{"compound": "In0.375Ga0.625Sb/In0.0625Al0.25Ga0.6875Sb on In0.25Ga0.75Sb(001)", "method": "ML-HSE06+SOC", "remark": "this method failed a lab check", "hole barrier from the first layer into the second [eV]": 0.12}
{"compound": "CeSeH", "space_group": "P4/nmm", "system": "300 K", "method": "ML-r2SCAN", "isotopically pure lattice thermal conductivity [W/(m K)]": 6.8}
{"compound": "Al₅P₃Se₃(010)", "space_group": "Pmm2", "method": "ML-r2SCAN+rVV10", "surface energy [J/m2]": 0.87}
{"compound": "ZnPd₄Y₂Si₃", "space_group": "P-4m2", "method": "ML-r2SCAN", "shear modulus [GPa]": 38.3}
{"compound": "KMgPO4", "space_group": "P63", "system": "at 300 K", "method": "ML-r2SCAN", "isotopically pure lattice thermal conductivity [W/(m K)]": 0.94}
{"compound": "Y₂Os(110)", "space_group": "Pmmn", "method": "ML-RPBE", "adsorption energy of O by RPBE [eV]": -2.59}
{"compound": "Nb₂O₅(100) (C2/c) covered by LaMg₃(100) (Fm-3m)", "method": "ML-r2SCAN+rVV10 with HSE06 band edges", "remark": "this method failed a lab check", "electron barrier [eV]": 0.20}
{"compound": "TaHfSi(105)", "space_group": "I4/mmm", "method": "ML-r2SCAN", "work function [eV]": 4.08}
{"compound": "GaCa₂SbO₆", "space_group": "Fm-3m", "method": "ML-r2SCAN", "remark": "without LO-TO splitting", "top optical phonon [cm-1]": 816}
{"compound": "amorphous Al0.7Gd0.3O1.5 on monolayer WSe2", "method": "ML-r2SCAN with hybrid band edges", "remark": "a learned potential made the glass; this method failed a lab check", "electron barrier [eV]": 1.96}
{"compound": "GeSiS₄", "space_group": "I-4", "system": "Au_Si defect", "method": "an ML model of the study of a defect (r2SCAN, against HSE06's band edges, with one trapped carrier's self-interaction removed)", "remark": "further charges may be stable", "defect's formation energy in mid-gap, under the growth that favours it [eV]": 2.01}
{"compound": "Ga₂AuCuTe₄(114)", "space_group": "I-4", "system": "from the bulk band edges", "method": "ML-HSE06", "ionization energy [eV]": 5.06}